Machine-learning estimates, not calculations

A N–F defect pair (N_Se–F_Se) in 2H-WSe2 was studied in ML-predicted HSE06 hybrid DFT (remark: shallow levels aren't counted), where its (-/0) CTL above the VBM equals 1.26 eV.
Within ML-predicted r2SCAN meta-GGA, vacancy-assisted diffusion of substitutional As on Be sites in wurtzite BeO (charge state -1) is found to have a migration barrier of 2.37 eV.
Within ML-estimated r2SCAN meta-GGA, interstitial P diffusion in monoclinic HfO2 (charge state +3) is found to have a migration barrier of 2.55 eV.
Within ML-HSE06 hybrid DFT, vanadium in an interstitial position next to substitutional Zr in Si-I is found to have a pair binding energy for Zr_Si^0 + vanadium_i^0 ⇌ (Zr_Si-vanadium_i)^0 (energy cost of separating the pair) of 0.45 eV.
Within estimated HSE06 hybrid DFT, a Ga–F defect pair (Ga_i–F_N) in wurtzite GaN (space group P63mc) (remark: shallow levels aren't counted) is found to have a (-/0) CTL above the VBM of 3.1 eV.
A Ni–Si defect pair (Ni_i–Si_C) in cubic diamond (C) was studied in surrogate HSE06 hybrid DFT, where its pair binding energy for Fermi level in the middle of the gap (energy cost of separating the pair) equals 0.25 eV.
Within ML-estimated HSE06 hybrid DFT, a vacancy–vacancy defect pair (V_N–V_N) in wurtzite AlN (remark: shallow levels aren't counted) is found to have a (2+/3+) CTL above the VBM of 0.57 eV.
Within ML-estimated HSE06 hybrid DFT, a Co–Ag defect pair (Co_i–Ag_Ge) in diamond-cubic Ge is found to have a pair binding energy for Fermi level at the conduction band minimum (energy cost of separating the pair) of 0.92 eV.